GaAs0.6875P0.3125/In0.25Ga0.75As0.625P0.375 interface, (110) orientation, at the in-plane lattice constant of Ge
functional: ML-HSE06 + SOC
remark: this method failed a lab check
band offset VBM(GaAs0.6875P0.3125) − VBM(In0.25Ga0.75As0.625P0.375): 0.0 eV

In0.125Ga0.875Sb/InP interface, (001) orientation, at the in-plane lattice constant of InP
functional: ML-HSE06 + SOC
remark: this method failed a lab check
band offset VBM(In0.125Ga0.875Sb) − VBM(InP): 1.3 eV

Hg0.3125Mg0.6875Se0.1875Te0.8125/Cd0.3125Mg0.6875S0.125Te0.875 interface, (001) orientation, at the in-plane lattice constant of Hg0.625Zn0.375Te
functional: ML-HSE06 + SOC
remark: this method failed a lab check
band offset VBM(Hg0.3125Mg0.6875Se0.1875Te0.8125) − VBM(Cd0.3125Mg0.6875S0.125Te0.875): 0.2 eV

GaAs0.375Sb0.625/GaSb interface, (110) orientation, at the in-plane lattice constant of In0.25Al0.75Sb
functional: ML-HSE06 + SOC
remark: this method failed a lab check
band offset VBM(GaAs0.375Sb0.625) − VBM(GaSb): -0.1 eV

MgSe/Al0.75Ga0.25As0.375Sb0.625 on InP(001)
functional: ML-HSE06 + SOC
remark: this method failed a lab check
band offset VBM(MgSe) − VBM(Al0.75Ga0.25As0.375Sb0.625): -2.2 eV

In0.125Ga0.875As0.125Sb0.875/In0.1875Al0.5625Ga0.25Sb interface, (001) orientation, at the in-plane lattice constant of InAs
functional: ML-HSE06 + SOC
remark: this method failed a lab check
band offset VBM(In0.125Ga0.875As0.125Sb0.875) − VBM(In0.1875Al0.5625Ga0.25Sb): 0.1 eV

In0.9375Al0.0625As0.5P0.5/GaSb on InP(001)
functional: ML-HSE06 + SOC
remark: this method failed a lab check
band offset VBM(In0.9375Al0.0625As0.5P0.5) − VBM(GaSb): -1.0 eV

CdTe/Zn0.375Cd0.5625Mg0.0625Te on CdTe(001)
functional: ML-HSE06 + SOC
remark: this method failed a lab check
band offset VBM(CdTe) − VBM(Zn0.375Cd0.5625Mg0.0625Te): 0.0 eV

AlAs0.4375Sb0.5625/ZnSe0.375Te0.625 interface, (001) orientation, at the in-plane lattice constant of InP
functional: ML-HSE06 + SOC
remark: this method failed a lab check
band offset VBM(AlAs0.4375Sb0.5625) − VBM(ZnSe0.375Te0.625): 0.4 eV

CdS0.75Te0.25/AlP interface, (001) orientation, at the in-plane lattice constant of GaAs
functional: ML-HSE06 + SOC
remark: this method failed a lab check
band offset VBM(CdS0.75Te0.25) − VBM(AlP): 0.3 eV

Al0.8125Ga0.1875As/AlAs0.5P0.5 interface, (110) orientation, at the in-plane lattice constant of AlAs0.5Sb0.5
functional: ML-HSE06 + SOC
remark: this method failed a lab check
band offset VBM(Al0.8125Ga0.1875As) − VBM(AlAs0.5P0.5): 0.2 eV

Zn0.8125Mg0.1875Se/GaAs interface, (001) orientation, at the in-plane lattice constant of GaAs
functional: ML-HSE06 + SOC
remark: this method failed a lab check
band offset VBM(Zn0.8125Mg0.1875Se) − VBM(GaAs): -1.1 eV

Al0.125Ga0.875As0.25P0.75/Al0.5625Ga0.4375As interface, (110) orientation, at the in-plane lattice constant of GaAs
functional: ML-HSE06 + SOC
remark: this method failed a lab check
band offset VBM(Al0.125Ga0.875As0.25P0.75) − VBM(Al0.5625Ga0.4375As): 0.0 eV

Al0.5625Ga0.4375As0.8125P0.1875/AlAs interface, (001) orientation, at the in-plane lattice constant of GaAs
functional: ML-HSE06 + SOC
remark: this method failed a lab check
band offset VBM(Al0.5625Ga0.4375As0.8125P0.1875) − VBM(AlAs): 0.2 eV

Si0.53125Ge0.34375Sn0.125/MgS interface, (001) orientation, at the in-plane lattice constant of Si0.625Ge0.375
functional: ML-HSE06 + SOC
remark: this method failed a lab check
band offset VBM(Si0.53125Ge0.34375Sn0.125) − VBM(MgS): 2.5 eV

In0.5Al0.4375Ga0.0625As/In0.5625Al0.4375As interface, (001) orientation, at the in-plane lattice constant of InP
functional: ML-HSE06 + SOC
remark: this method failed a lab check
band offset VBM(In0.5Al0.4375Ga0.0625As) − VBM(In0.5625Al0.4375As): 0.0 eV

InAs0.8125P0.1875/In0.625Al0.375As on In0.625Al0.375As(001)
functional: ML-HSE06 + SOC
remark: this method failed a lab check
band offset VBM(InAs0.8125P0.1875) − VBM(In0.625Al0.375As): 0.2 eV

In0.625Al0.375As/In0.5Al0.5P interface, (110) orientation, at the in-plane lattice constant of InP
functional: ML-HSE06 + SOC
remark: this method failed a lab check
band offset VBM(In0.625Al0.375As) − VBM(In0.5Al0.5P): 0.4 eV

AlAs0.5625Sb0.4375/Cd0.875Mg0.125S0.8125Te0.1875 on MgS0.875Se0.125(001)
functional: ML-HSE06 + SOC
remark: this method failed a lab check
band offset VBM(AlAs0.5625Sb0.4375) − VBM(Cd0.875Mg0.125S0.8125Te0.1875): 1.1 eV

In0.25Ga0.75As0.1875Sb0.8125/In0.0625Al0.625Ga0.3125As0.4375Sb0.5625 interface, (001) orientation, at the in-plane lattice constant of Al0.9375Ga0.0625Sb
functional: ML-HSE06 + SOC
remark: this method failed a lab check
band offset VBM(In0.25Ga0.75As0.1875Sb0.8125) − VBM(In0.0625Al0.625Ga0.3125As0.4375Sb0.5625): 0.3 eV

In0.6875Al0.1875Ga0.125As/AlSb on InAs(001)
functional: ML-HSE06 + SOC
remark: this method failed a lab check
band offset VBM(In0.6875Al0.1875Ga0.125As) − VBM(AlSb): -0.2 eV

In0.5Al0.5As/In0.25Al0.75P on In0.25Al0.75As(001)
functional: ML-HSE06 + SOC
remark: this method failed a lab check
band offset VBM(In0.5Al0.5As) − VBM(In0.25Al0.75P): 0.5 eV

AlAs0.0625Sb0.9375/AlSb interface, (001) orientation, at the in-plane lattice constant of InP
functional: ML-HSE06 + SOC
remark: this method failed a lab check
band offset VBM(AlAs0.0625Sb0.9375) − VBM(AlSb): 0.0 eV

Zn0.5Cd0.5S/Al0.75Ga0.25As interface, (001) orientation, at the in-plane lattice constant of GaAs
functional: ML-HSE06 + SOC
remark: this method failed a lab check
band offset VBM(Zn0.5Cd0.5S) − VBM(Al0.75Ga0.25As): -1.2 eV

Zn0.625Cd0.375S0.625Se0.3125Te0.0625/In0.5Al0.5As interface, (110) orientation, at the in-plane lattice constant of GaSb
functional: ML-HSE06 + SOC
remark: this method failed a lab check
band offset VBM(Zn0.625Cd0.375S0.625Se0.3125Te0.0625) − VBM(In0.5Al0.5As): -0.6 eV

In0.1875Ga0.8125As/In0.625Al0.125Ga0.25As0.25P0.75 on GaAs0.75P0.25(001)
functional: ML-HSE06 + SOC
remark: this method failed a lab check
band offset VBM(In0.1875Ga0.8125As) − VBM(In0.625Al0.125Ga0.25As0.25P0.75): 0.4 eV

Al0.75Ga0.25As/AlAs0.4375Sb0.5625 on GaAs(001)
functional: ML-HSE06 + SOC
remark: this method failed a lab check
band offset VBM(Al0.75Ga0.25As) − VBM(AlAs0.4375Sb0.5625): -0.8 eV

In0.4375Al0.5625As0.0625P0.4375Sb0.5/In0.5625Al0.4375As on In0.25Al0.75Sb(001)
functional: ML-HSE06 + SOC
remark: this method failed a lab check
band offset VBM(In0.4375Al0.5625As0.0625P0.4375Sb0.5) − VBM(In0.5625Al0.4375As): 0.1 eV

Mg0.1875Zn0.8125O/In0.0625Al0.8125Ga0.125N on ZnO(0001)
functional: ML-HSE06 + SOC
remark: this method failed a lab check
band offset VBM(Mg0.1875Zn0.8125O) − VBM(In0.0625Al0.8125Ga0.125N): 0.3 eV

In0.4375Al0.5625As/In0.375Al0.625As0.875P0.125 interface, (001) orientation, at the in-plane lattice constant of GaAs
functional: ML-HSE06 + SOC
remark: this method failed a lab check
band offset VBM(In0.4375Al0.5625As) − VBM(In0.375Al0.625As0.875P0.125): 0.1 eV

Ge/AlP interface, (001) orientation, at the in-plane lattice constant of GaAs0.8125P0.1875
functional: ML-HSE06 + SOC
remark: this method failed a lab check
band offset VBM(Ge) − VBM(AlP): 1.6 eV

Al0.3125Ga0.6875Sb/CdS interface, (001) orientation, at the in-plane lattice constant of GaAs
functional: ML-HSE06 + SOC
remark: this method failed a lab check
band offset VBM(Al0.3125Ga0.6875Sb) − VBM(CdS): 2.2 eV